Estimates, from a fitted model

# ML-estimated formation enthalpy [eV/atom]; ML-estimated hardness [GPa]; ML-estimated isotropic shear modulus [GPa]
Zn2Y2O5, -2.97 7.5 57
cubic Si4Au17 (F-43m, no. 216), 0.00 2.54 23.0
cesium copper oxide (CsCu2O2), -1.06 2.82 16.1
rubidium lead chloride (Rb4Pb3Cl14), -1.51 0.60 5.7
triclinic K3B3Se10 (P-1, no. 2), -0.60 1.24 8.1
VFe2, -0.12 11.3 91
cesium sodium neodymium fluoride (Cs2NaNdF6), -3.57 1.52 18.7
Fe3N0.27C0.81, 0.03 10.3 77
Sm4NiSe, -0.81 2.75 22.7
tantalum cobalt oxide (TaCoO4), -2.32 12.8 99
gallium dibromide, -1.05 0.56 6.5
YSCl, -2.52 2.11 18.4
cerium arsenide (CeAs2), -1.14 4.60 45.5
CuFe2TbH2Br9, -1.03 1.41 9.9
Sr2H3Cl, -1.19 2.46 26.4
cesium vanadium zirconium oxide (CsV3Zr2O12), -2.88 5.00 30.3
Sm2Hf2O7, -3.84 12.6 94
BeCu2Se4Sn, -0.49 3.11 29.5
zirconium copper chloride (Zr3CuCl14), -1.84 1.38 7.3
Nb15C19, -0.57 21.0 187
ErGe2Cl11, -1.46 1.06 6.1
intermetallic Be5Al, -0.03 6.2 115
tetragonal NbO5V (P4/n, no. 85), -2.60 6.8 43.6
cesium sodium sulfide (Cs8Na2S5), -1.28 0.71 7.4